Machine-learning estimates, not calculations

ML-estimated r2SCAN+rVV10 gives HfRu(110) on a Li₂O(111) substrate (remark: this method failed a lab check: work of separation) an ideal work of separation of 1.1 J/m^2. ML-estimated r2SCAN+rVV10 gives Nb₃Ge(110) on a tetragonal MoO₂(101) substrate an ideal work of separation of 3.6 J/m^2.